Estimated by a model fitted to DFT

Crystal & Symmetry & Case & Theory & Result \\
\hline
β-Ga2O3 & - & complex of substitutional C on the O sublattice and Mn substituting for Ga & ML-estimated HSE06 & complex binding energy, C_O(-1) + Mn_Ga(-1) → C_O–Mn_Ga(-2) -0.49 eV \\
3C-SiC & F-43m & Ga in place of one C atom next to P at a Si site & ML-predicted HSE06 & binding energy associated with Ga_C(0) + P_Si(+1) → Ga_C–P_Si(+1) 0.85 eV \\
zinc-blende SiGe & F-43m & extra, interstitial F atom paired with interstitial N, an ordered alloy & surrogate HSE06 & binding energy associated with F_i(+1) + N_i(-1) → F_i–N_i(0) 1.37 eV \\
wurtzite BeO & - & P_Be substitution next to a F_i interstitial & surrogate HSE06 & binding energy (positive if they attract) (P_Be(-1) + F_i(-1) → P_Be–F_i(-2)) 0.46 eV \\